Estimated by a model fitted to DFT

Formula, Theory, Remark, W_sep [J m-2]
D03-ordered Fe₃Al(100)/α-Al(110), ML-r2SCAN+rVV10, -, 3.62
monoclinic Ag₂SiS₃(001)/cubic GaN(100), ML-r2SCAN+rVV10, -, 2.03
hexagonal PdTe(101̄0)/tetragonal CrO₂(110), ML-r2SCAN+rVV10, -, 0.79
Im-3m Nb(110) on Pnma CsPbBr3(010), ML-r2SCAN+rVV10, this method failed a lab check: work of separation, 1.64
P42/mnm MgSb2O6(001) on P63mc MgTe(10-10), ML-r2SCAN+rVV10, -, 1.57
Pnnm FeP2(001) on P41212 SiO2(101), ML-r2SCAN+rVV10, -, 1.72
tetragonal MnGa(001)/NaCl-type KH(110), ML-r2SCAN+rVV10, this method failed a lab check: work of separation, 0.96
monoclinic HfSe₃(101)/cubic LiBr(100), ML-r2SCAN+rVV10, -, 0.29
α-Ta(110)/orthorhombic BaAg₂(011), ML-r2SCAN+rVV10, -, 1.88
Pnma NdScO3(101) on I4/mmm Sr3Ti2O7(001), ML-r2SCAN+rVV10, -, 1.89
tetragonal Ni₂B(101)/monoclinic MgV₂O₆(001), ML-r2SCAN+rVV10, this method failed a lab check: work of separation, 1.4
hexagonal Zr(0001)/orthorhombic SrBi₂Ta₂O₉(110), ML-r2SCAN+rVV10, this method failed a lab check: work of separation, 3.36